Learned estimates of DFT results for real and hypothetical materials

## bilayer TaOCl2
ML-r2SCAN+rVV10 results
remark: this method failed a lab check
ideal work of separation: 0.227 J m⁻²

## bilayer NiGa2Te4
ML-r2SCAN+rVV10 results
remark: this method failed a lab check
ideal work of separation: 0.284 J m⁻²

## 2L-Ti₂PTe₂
ML-r2SCAN+rVV10 results
remark: this method failed a lab check
ideal work of separation: 0.371 J m⁻²

## 2L-ZnTeSe₃
ML-r2SCAN+rVV10 results
remark: this method failed a lab check
ideal work of separation: 0.322 J m⁻²

## bilayer InGeTe3
ML-r2SCAN+rVV10 results
remark: this method failed a lab check
ideal work of separation: 0.264 J m⁻²

## bilayer PdTeSe
ML-r2SCAN+rVV10 results
remark: this method failed a lab check
ideal work of separation: 0.597 J m⁻²

## bilayer Ca2NiO2I2
ML-r2SCAN+rVV10 results
remark: this method failed a lab check
ideal work of separation: 0.258 J m⁻²

## 2L-Cu₂WS₄
ML-r2SCAN+rVV10 results
remark: this method failed a lab check
ideal work of separation: 0.274 J m⁻²